Approximate values: calculated results with some random noise added.

With the approximate HSE06 functional, the binding energy Eb for (Ag_Si–H_i)× formed from Ag_Si′ + H_i• (isolated defects minus complex) for the Ag_Si–H_i pair in Si works out to about 1.70 eV.
With approximate r²SCAN, the E_f^vac for Pt migration by the vacancy mechanism in Mo (Im-3m, bcc, on Mo's site, paired with a vacancy of Mo) is about 2.61 eV.
With approximate HSE06, the three-dimensional migration energy for Zn_i migration in MgO (+2 charge state) is about 0.8 eV.
Within approximate PBE0, the ε(+2/+1) − Ev for the C_B–H_i pair in c-BN comes to about 1.8 eV.
Modelling the Mg_Ti–V_O pair in antiferrodistortive SrTiO3 (remark: sensitive to the host's soft mode; the perfect host can distort, which the reference lacks; the host may rearrange around Mg_Ti(0)) with approximate HSE06, one finds that the binding energy Eb for neutral defects (isolated defects minus complex) is about 4.83 eV.
If you need the bulk-to-site segregation energy for the Sb-for-Ge substitution in the amorphous layer of the Ti0.50(Si,Ge)0.50/Si0.5Ge0.5 junction (wide sample 4, site 6, local environment: 5 Ti, 1 Ge, 1 Si), approximate r2SCAN (VASP, relaxed, k points: 3, spin orbit: False) gives about -0.79 eV.
For the B_Ga–Ge_Ga pair in GaN, approximate HSE06 gives the binding energy Eb for Fermi level at the conduction band minimum (isolated defects minus complex) as about 0.17 eV.
[approximate r²SCAN] The segregation energy per defect for a (20-23) grain boundary in Ru with S in hole 1 and C in hole 3 and S for its roomy atom and its tight atom taken out is about -1.77 eV.
Note that the approximate r²SCAN binding energy Eb for (F_O–V_O)••• formed from F_O• + V_O•• (isolated defects minus complex) for the F_O–V_O pair in monoclinic HfO2 is about -0.41 eV.
For the binding energy Eb for (Se_Si–O_i)× formed from Se_Si× + O_i× (isolated defects minus complex) for the Se_Si–O_i pair in Si, the approximate HSE06 value is about -0.06 eV.
In the approximate HSE06 description of Hf on Si's site next to P on Si's site in β-Si3N4 (P63/m), the binding energy Eb for neutral defects (isolated defects minus complex) is 0.88 eV.
